According to ML-r2SCAN+rVV10, TaN (10-11) [P-62m] on top of AlInN2 (100) [wurtzite (11-20)] has a shortest distance across of 1.9 Å.

According to ML-DFT-r2SCAN, NbPd9Al2 [P4/mmm, No. 123] has an absorption of a small sphere in water (400 to 700 nm) of 10 μm²/μm³.

At the ML-r2SCAN + spin-orbit coupling level, Cs4Nd3YSe4S4 [C2, No. 5] shows a valence spin splitting of 0.1 meV.

According to ML-r2SCAN+rVV10, C28H22Cd3O20As4 [P-1, No. 2] has an elastic constant (C33) of 44 GPa.

According to ML-DFT-HSE06, Sb16SnO19(SO3)7 [P1] has an estimated band gap with spin-orbit coupling of 3.6 eV.

According to ML-r2SCAN shifted to the HSE06 gap, AlP2O6F [C2/c] has a Abbe number of 97.

According to ML-r2SCAN + spin-orbit coupling, Y3Nb2AsS4O8 [Pnna, No. 52] has a valence spin splitting coefficient α of 0.000 eV Å.

At the ML-r2SCAN+rVV10 shifted to the HSE06 gap level, FrSn2Br5 [I4/mcm, No. 140] shows a refractive index at 589 nm (across c) of 2.4.